Surrogate-model predictions

ML-predicted r2SCAN+rVV10 predicts that Fd-3m LaPt2 (111) on a R-3c Al2O3 (0001) substrate (remark: this method failed a lab check: work of separation) has an interface separation energy of 2.59 J/m².
ML-predicted r2SCAN+rVV10 gives Pm-3m Ni3Si (111) on a P42/mnm SnO2 (101) substrate (remark: this method failed a lab check: work of separation) an interface separation energy of 2.06 J/m².
ML-predicted r2SCAN+rVV10 gives F-43m InP (100) on an I41/amd CaCrO4 (101) substrate an interface separation energy of 0.87 J/m².
ML-predicted r2SCAN+rVV10 gives Cmcm HfSi2 (010) on an Ima2 Ca2Ga2O5 (110) substrate (remark: this method failed a lab check: work of separation) an interface separation energy of 1.99 J/m².